## LaHfNbO5 in P3
ML-DFT (r2SCAN) results
estimated band gap: 0.95 eV

## ZnAl5 in Cmmm
ML-DFT (r2SCAN) results
estimated band gap: 0.00 eV

## MgFe17Zn8 in No. 83
ML-DFT-LDA results
estimated band gap: 0.00 eV

## RbNaTiO3 in No. 15
ML-DFT (r2SCAN) results
estimated band gap: 4.09 eV

## V12Zn2Ga3AgRu12 in No. 123
ML-DFT (r2SCAN) results
estimated band gap: 0.00 eV

## Ca2Sc2(Bi2O5)(BiO3)2 in No. 2
ML-DFT (r2SCAN) results
estimated band gap: 2.97 eV

## ZnSc2GeO6 in No. 146
ML-DFT (r2SCAN) results
estimated band gap: 4.30 eV

## Ti3PtZn2 in No. 99
ML-r²SCAN+rVV10 results
estimated band gap: 0.00 eV